Estimates for ideal, clean interfaces

Task: estimate the estimated r2SCAN+rVV10 result for Nb$_{2}$Se (001) on a PdGa (100) substrate.
Answer: work of separation (WoS) 1.42 J/m^2

Task: estimate the estimated r2SCAN+rVV10 result for Cmcm NiB(010) on Pnnm CuSe2(101).
Answer: work of separation (WoS) 1.25 J/m^2

Task: estimate the estimated r2SCAN+rVV10 result for BeO$_{2}$H$_{2}$ (001) on a rhombohedral GeTe (11-20) substrate.
Answer: work of separation (WoS) 0.34 J/m^2

Q: What does estimated r2SCAN+rVV10 give for RuSi (110) on a RbLaSe$_{2}$ (10-14) substrate?
A: The work of separation (WoS) is 0.88 J/m^2.

Task: estimate the estimated r2SCAN+rVV10 result for BiOF (001) on a Cu$_{2}$ZnSnS$_{4}$ (001) substrate.
Answer: work of separation (WoS) 0.67 J/m^2

Task: estimate the estimated r2SCAN+rVV10 result for Fm-3m Rh2P(111) on Pnma ZrPtGe(001).
Answer: work of separation (WoS) 3.71 J/m^2

Q: What does estimated r2SCAN+rVV10 give for V$_{3}$Si (110) on a VIr$_{3}$ (110) substrate?
A: The work of separation (WoS) is 7.02 J/m^2.

Q: What does estimated r2SCAN+rVV10 give for Zn (0001) on a CaCd$_{2}$Sb$_{2}$ (10-11) substrate (remark: this method failed a lab check: work of separation)?
A: The work of separation (WoS) is 0.82 J/m^2.

Task: estimate the estimated r2SCAN+rVV10 result for SrBi$_{2}$O$_{4}$ (100) on a Sr$_{2}$SnS$_{4}$ (100) substrate.
Answer: work of separation (WoS) 0.38 J/m^2

Task: estimate the estimated r2SCAN+rVV10 result for Os(0001) on RuB2(110) (ruthenium diboride structure) (remark: this method has passed no lab check, and failed one on pairs that react).
Answer: interfacial cleavage energy 4.47 J/m^2

Q: What does estimated r2SCAN+rVV10 give for TiSb$_{2}$ (112) on a K$_{2}$SiF$_{6}$ (111) substrate (remark: this method failed a lab check: work of separation)?
A: The work of separation (WoS) is 0.37 J/m^2.

Task: estimate the estimated r2SCAN+rVV10 result for P4/mmm MnPd(110) on Fm-3m YH2(110).
Answer: work of separation (WoS) 2.14 J/m^2